Crystal  Symmetry  System  Theory  Remark  Result
CaY2TiO6  R3  at 300 K  ML-r2SCAN  -  lattice thermal diffusivity 2.5 mm²/s
C30H36Te4  P-1  -  ML-r²SCAN+rVV10 shifted to the HSE06 gap  -  birefringence Δn at 589 nm 0.6
CuS4Se14V2  P2_1/c  -  ML-r²SCAN+U  -  estimated minimum direct band gap 0.4 eV
ordered YAl2.25Ga0.75N4  Cm  -  ML-r2SCAN  -  elastic tensor component C33 308 GPa
AlSc2Si3  Imm2  -  ML-r2SCAN  -  elastic tensor component C12 63 GPa
Ca2CuGa4Pd3  P-4m2  -  ML-r2SCAN  -  L* 89
Cl8CoMg3  R-3m  -  ML-r²SCAN+U+rVV10  -  E(next same-spin CB) − E(lowest CB) 0.8 eV
P-6m2 MoC(11-20) on R-3 ZnGeO3(0001)  -  -  ML-r²SCAN+rVV10 with HSE06 band edges  this method failed a lab check  hole Schottky barrier 4.0 eV